# Properties predicted by machine learning for possibly hypothetical materials

crystal  symmetry  theory  result
SiB2S  I-42d  ML-DFT (r2SCAN)  electronic permittivity by r2SCAN 9.3
monoclinic W<sub>2</sub>ZnO<sub>5</sub>  P2<sub>1</sub>, #4  ML-hybrid DFT (HSE06)  electronic permittivity 7.13
GeSnTe2  R-3m  ML-DFT (r2SCAN)  electronic permittivity 31.7
orthorhombic RbCsS  Pnma, #62  ML-DFT (r2SCAN)  electronic permittivity 3.50
rhombohedral Sr<sub>2</sub>SnTiB<sub>4</sub>O<sub>12</sub>  R-3, #148  ML-DFT (r2SCAN)  electronic permittivity by r2SCAN 3.37
Ca2HgAsP  Cmc21  ML-DFT (r2SCAN)  electronic permittivity 10.5
monoclinic ZrY<sub>2</sub>O<sub>5</sub>  C2/m, #12  ML-DFT (r2SCAN)  electronic permittivity 4.02
tetragonal GaCuI<sub>4</sub>  I-4, #82  ML-hybrid DFT (HSE06)  electronic permittivity 4.48
CdGa2S4  Fd-3m  ML-hybrid DFT (HSE06)  electronic permittivity 6.48
orthorhombic ReSmO<sub>5</sub>  C222<sub>1</sub>, #20  ML-PBE0  electronic permittivity 3.04
rhombohedral AuSO<sub>4</sub>F  R3, #146  ML-DFT (r2SCAN)  electronic permittivity 3.71
hexagonal TaZr<sub>3</sub>Te<sub>3</sub>Se<sub>8</sub>I  P6<sub>3</sub>, #173  ML-r²SCAN and r²SCAN+rVV10  electronic permittivity 10.0